a-Sr$_{0.6}$Zr$_{0.4}$O$_{1.4}$–ML WS$_2$ interface by ML-r²SCAN with hybrid band edges (remark: a learned potential made the glass; this method failed a lab check) -> electron tunneling barrier 3.2 eV
a-Ti$_{0.7}$Mg$_{0.3}$O$_{1.7}$–ML WS$_2$ interface by ML-r²SCAN with hybrid band edges (remark: a learned potential made the glass; this method failed a lab check) -> electron tunneling barrier 0.7 eV
a-Si$_{0.7}$Ge$_{0.3}$O$_2$–4H-SiC interface by ML-r²SCAN with hybrid band edges (remark: a learned potential made the glass; this method failed a lab check) -> electron tunneling barrier 1.9 eV
a-Ta$_{0.6}$Ge$_{0.4}$O$_{2.3}$–ML MoSe$_2$ interface by ML-r²SCAN with hybrid band edges (remark: a learned potential made the glass; this method failed a lab check) -> electron tunneling barrier 0.8 eV
a-Si$_{0.6}$Sn$_{0.4}$O$_2$–4H-SiC interface by ML-r²SCAN with hybrid band edges (remark: a learned potential made the glass; this method failed a lab check) -> electron tunneling barrier -0.1 eV
a-Sn$_{0.9}$Mg$_{0.1}$O$_{1.9}$–4H-SiC interface by ML-r²SCAN with hybrid band edges (remark: a learned potential made the glass; this method failed a lab check) -> electron tunneling barrier -1.8 eV
a-Ba$_{0.9}$La$_{0.1}$O$_{1.05}$–InAs interface by ML-r²SCAN with hybrid band edges (remark: a learned potential made the glass; this method failed a lab check) -> electron tunneling barrier 2.4 eV
a-Ti$_{0.9}$Ba$_{0.1}$O$_{1.16}$N$_{0.5}$–4H-SiC interface by ML-r²SCAN with hybrid band edges (remark: a learned potential made the glass; this method failed a lab check) -> electron tunneling barrier -0.8 eV
amorphous Ta0.8Si0.2O2.4 on 4H-SiC by ML-r²SCAN with hybrid band edges (remark: a learned potential made the glass; this method failed a lab check) -> electron tunneling barrier 0.5 eV
a-Ga$_{0.7}$In$_{0.3}$O$_{1.5}$–GaN interface by ML-r²SCAN with hybrid band edges (remark: a learned potential made the glass; this method failed a lab check) -> electron tunneling barrier -0.7 eV
a-Ta$_{0.6}$Ti$_{0.4}$Se$_{2.3}$–4H-SiC interface by ML-r²SCAN with hybrid band edges (remark: a learned potential made the glass; this method failed a lab check) -> electron tunneling barrier 0.3 eV
a-Sc$_{0.7}$Er$_{0.3}$O$_{0.91}$As$_{0.39}$–ML MoS$_2$ interface by ML-r²SCAN with hybrid band edges (remark: a learned potential made the glass; this method failed a lab check; 4f levels left out) -> electron tunneling barrier 2.3 eV
a-P$_{0.5}$Sc$_{0.5}$O$_{1.71}$N$_{0.19}$–GaN interface by ML-r²SCAN with hybrid band edges (remark: a learned potential made the glass; this method failed a lab check) -> electron tunneling barrier 3.2 eV
amorphous Al0.9Sr0.1O1.45 on Ga2AsP by ML-r²SCAN with hybrid band edges (remark: a learned potential made the glass; this method failed a lab check) -> electron tunneling barrier 1.9 eV
a-Sm$_2$O$_3$–GaSb interface by ML-r²SCAN with hybrid band edges (remark: a learned potential made the glass; this method failed a lab check; 4f levels left out) -> electron tunneling barrier 1.8 eV
a-In$_{0.5}$Y$_{0.5}$O$_{1.09}$N$_{0.27}$–4H-SiC interface by ML-r²SCAN with hybrid band edges (remark: a learned potential made the glass; this method failed a lab check) -> electron tunneling barrier -1.6 eV